Estimates, from a fitted model

Figure 3. Structure of Sr(HO)₂, whose ML-estimated C12 is 19 GPa.